ML-DFT (r2SCAN) predicts that CaLa6In2Bi2 (space group I-42m) has an absorption cross section per unit volume of a small sphere in water from 700 to 1350 nm of 6.16 μm²/μm³. ML-DFT (r2SCAN) predicts that orthorhombic LaRhO3 has a transverse wave speed c_T of 2.79 km s⁻¹. ML-hybrid DFT (HSE06) predicts that Na2Co2(SO4)3 (space group P212121) has an estimated minimum vertical gap between the valence and conduction bands of 4.99 eV. ML-DFT (r2SCAN) gives Y2PdAu3Al4 (space group P-4m2) an ε_2^inter(1.5 eV) of 15.4.